These calculated values have been blurred a little, so none is exact

Q: What does approximate HSE06 give for F at an interstitial site with a single O atom replacing F as its nearest neighbour in fluorite CaF2?
A: The pair binding energy for a Fermi level at mid-gap is 0.09 eV.

Task: estimate the approximate HSE06 result for the nearest-neighbour configuration of Al at a site normally held by Si and Si on the Hf sublattice in HfSiO4 (I41/amd) (remark: Al_Si–Si_Hf can rearrange into a lower defect).
Answer: reaction energy gain for Al_Si(0) + Si_Hf(0) → Al_Si–Si_Hf(0) 0.86 eV

Task: estimate the approximate HSE06 result for Y on the Hf sublattice with one Ti atom in place of a host Hf atom as its nearest neighbour in monoclinic HfO2.
Answer: fixed-charge binding energy for Ti_Hf(0) + Y_Hf(0) → Ti_Hf–Y_Hf(0) 0.14 eV

Task: estimate the approximate HSE06 result for N on O's site next to a vacancy of O in hexagonal La2O3 (remark: a level of v_O(-1) may be missing; a level of N_O–v_O may be missing).
Answer: energy released by the reaction N_O(-1) + v_O(-1) → N_O–v_O(-2) -0.1 eV

Task: estimate the approximate HSE06 result for the Si_Ga-Sn_In complex in CuAu-type InGaAs2 (an ordered alloy).
Answer: binding energy for E_F pinned at mid-gap 0.01 eV

Task: estimate the approximate HSE06 result for a nearest-neighbor pair of a Si_In substitution and substitutional Si on the In sublattice in ZB InP.
Answer: binding energy for all-neutral constituents -0.44 eV

Q: What does approximate HSE06 give for the W vacancy and N substituting for Se on neighbouring sites in 2H-WSe2?
A: The stabilization energy of the pair in N_Se(-1) + v_W(-2) → N_Se–v_W(-3) is -0.6 eV.

Q: What does approximate HSE06 give for the nearest-neighbour pair of a vacant Al site and Mg on the Al sublattice in α-Al2O3 (remark: Mg_Al–v_Al(+2) can rearrange into a lower defect; the host may rearrange around Mg_Al–v_Al(+2); Mg_Al–v_Al can rearrange into a lower defect; v_Al(+3) can rearrange into a lower defect; the host may rearrange around v_Al(+3); v_Al can rearrange into a lower defect)?
A: The equilibrium binding energy at the valence band's top is 0.51 eV.

Q: What does approximate HSE06 give for yttrium replacing an aluminum atom beside scandium on the aluminum site in wurtzite AlN?
A: The binding energy (positive if they attract) (between neutral defects) is 0.42 eV.

Q: What does approximate HSE06 give for a single N atom replacing O and the Mg_Zn substitutional defect on neighbouring sites in crystalline InGaZnO4, with Ga and Zn ordered in rows?
A: The binding energy (positive if they attract) (Mg_Zn(0) + N_O(0) → Mg_Zn–N_O(0)) is -0.42 eV.

Task: estimate the approximate HSE06 result for the V_O defect adjacent to a single F atom replacing O in wurtzite BeO (P63mc).
Answer: pair binding energy (F_O(+1) + v_O(+2) → F_O–v_O(+3)) -0.89 eV

Q: What does approximate HSE06 give for an O vacancy beside Sn at an In site in bixbyite In2O3?
A: The binding energy of the neutral pair is -0.03 eV.

Task: estimate the approximate HSE06 result for a nearest-neighbor pair of substitutional titanium on the hafnium sublattice and a Ga_Hf substitution in Hf0.5Zr0.5O2 in hafnia's polar orthorhombic form, with Hf and Zr in alternate (001) planes.
Answer: binding energy of the complex formed via Ga_Hf(-1) + Ti_Hf(-1) → Ga_Hf–Ti_Hf(-2) -0.07 eV

Task: estimate the approximate HSE06 result for the 1NN complex of Si on the Zr sublattice with La on the Zr sublattice in baddeleyite (ZrO2) (remark: the host may rearrange around La_Zr–Si_Zr(+2); the host may rearrange around La_Zr(+1)).
Answer: binding energy (attraction positive) for La_Zr(+1) + Si_Zr(+1) → La_Zr–Si_Zr(+2) 0.44 eV

Task: estimate the approximate HSE06 result for Be at a Ga site next to a Sn atom occupying a Ga site in zinc-blende GaAs.
Answer: binding energy at E_F = the conduction band's bottom 0.1 eV